Neural-network predictions for real and hypothetical materials (not calculations).

ML-r²SCAN with HSE06's shift run on glassy tantalum aluminum oxide (Al/(Ta+Al) = 0.18) (remark: a learned potential made the glass; this method failed a lab check) finished: estimated optical band gap (Tauc) = 4.7 eV
ML-r²SCAN run on CaNi6As4 in P-6m2 finished: bulk modulus B = 147 GPa
ML-HSE run on glassy Ge–Sb–Te–Se (23 at.% Ge, 23 at.% Sb, 27 at.% Te and 27 at.% Se) (remark: a learned potential made the glass) finished: estimated band gap excluding tail states = 1.5 eV
ML-r²SCAN, from the Fermi surface run on V5W7 in C2/m finished: mean plasma energy ħω_p = 6.2 eV